These calculated values have been blurred a little, so none is exact

We ran approximate HSE06 on Si replacing a Hf atom next to substitutional Y on the Hf sublattice in monoclinic HfO2 (P21/c) (remark: some electrons of Si_Hf–Y_Hf(-3) may be the host's own; some electrons of Si_Hf(-2) may be the host's own) and found that its binding energy at E_F = the conduction band's bottom is -0.03 eV. We ran approximate HSE06 on a complex of a hafnium atom occupying a silicon site and nitrogen at an oxygen site in low quartz (SiO2) (remark: Hf_Si–N_O(+3) may not be converged) and found that its complex binding energy for total charge +3 is 1.81 eV. When Cl on O's site next to interstitial F in monoclinic ZrO2 is calculated with approximate HSE06 (remark: F_i(+1) can rearrange into a lower defect; F_i can rearrange into a lower defect), the binding energy (positive if they attract) (Cl_O(+1) + F_i(+1) → Cl_O–F_i(+2)) is 1.58 eV. When the nearest-neighbour pair of the Si vacancy and H at an interstitial site in 3C-SiC is calculated with approximate HSE06 (remark: v_Si–H_i can rearrange into a lower defect; v_Si can rearrange into a lower defect), the charge-conserving binding energy for v_Si(-1) + H_i(+1) → v_Si–H_i(0) is 3.85 eV. We ran approximate HSE06 on In on Ga's site next to a vacancy of Ga in wurtzite GaN (remark: In_Ga–v_Ga can rearrange into a lower defect) and found that its pair binding energy at total charge -3 is -0.32 eV. We ran approximate HSE06 on an oxygen atom at an interstitial site beside gold in place of one silicon atom in silicon and found that its +1/0 level, VBM-referenced is 0.08 eV.